According to ML-r2SCAN+rVV10 with HSE06 band edges, a film of cubic Fe(110) on tetragonal CdGeAs₂(100) (remark: this method failed a lab check) has an Ec − EF at the interface of 0.18 eV.

At the ML-r2SCAN+rVV10 with HSE06 band edges level, a film of hexagonal Dy(101̄0) on cubic GaP(110) (remark: this method failed a lab check; 4f levels left out) shows an Ec − EF at the interface of 1.16 eV.